Estimates for ideal, clean interfaces

{"formula": "NbPd₃(101)/Sb₂S₃(100)", "xc": "ML-predicted r²SCAN+rVV10", "remark": "this method failed a lab check: work of separation", "work of separation [J/m²]": 3}
{"formula": "ZrTe₃(001)/Fe₃Al(100)", "xc": "ML-predicted r²SCAN+rVV10", "work of separation [J/m²]": 2}
{"formula": "Pt(110)/CaF₂(110)", "xc": "ML-predicted r²SCAN+rVV10", "remark": "this method failed a lab check: work of separation", "work of separation [J/m²]": 0.8}
{"formula": "SrRuO₃(100)/Ca(110)", "xc": "ML-predicted r²SCAN+rVV10", "work of separation [J/m²]": 3.6}
{"formula": "CsBr(110)/TmNiSb(100)", "xc": "ML-predicted r²SCAN+rVV10", "work of separation [J/m²]": 0.7}
{"formula": "LiPd(101̄0)/LaH₂(111)", "xc": "ML-predicted r²SCAN+rVV10", "work of separation [J/m²]": 2.5}
{"formula": "P-6m2 MoC(10-10) on Pbca PdS2(001)", "xc": "ML-predicted r²SCAN+rVV10", "remark": "this method failed a lab check: work of separation", "work of separation [J/m²]": 1.2}
{"formula": "Ga(001)/CoPt(001)", "xc": "ML-predicted r²SCAN+rVV10", "work of separation [J/m²]": 3.9}
{"formula": "Pt₃Si(101̄)/Bi₂Al₄O₉(010)", "xc": "ML-predicted r²SCAN+rVV10", "remark": "this method failed a lab check: work of separation", "work of separation [J/m²]": 1.1}
{"formula": "ScS(100)/Sr₂Sn(100)", "xc": "ML-predicted r²SCAN+rVV10", "remark": "this method failed a lab check: work of separation", "work of separation [J/m²]": 0.6}
{"formula": "Mo₂B(101)/CaCN₂(011̄2)", "xc": "ML-predicted r²SCAN+rVV10", "remark": "this method failed a lab check: work of separation", "work of separation [J/m²]": 1.5}
{"formula": "MnF₂(100)/CaMoO₄(101)", "xc": "ML-predicted r²SCAN+rVV10", "work of separation [J/m²]": 0.8}
{"formula": "LaSn₃(110)/Cu₃NbSe₄(110)", "xc": "ML-predicted r²SCAN+rVV10", "remark": "this method failed a lab check: work of separation", "work of separation [J/m²]": 1.3}
{"formula": "Pnma Nb2C(100) on Pm-3m Ni3Ge(100)", "xc": "ML-predicted r²SCAN+rVV10", "work of separation [J/m²]": 4.7}
{"formula": "R-3m TlSbTe2(10-14) on P63/mmc BaAgP(10-10)", "xc": "ML-predicted r²SCAN+rVV10", "work of separation [J/m²]": 0.9}
{"formula": "Cmcm YGe3(010) on P4/nmm BaHBr(001)", "xc": "ML-predicted r²SCAN+rVV10", "remark": "this method failed a lab check: work of separation", "work of separation [J/m²]": 0.3}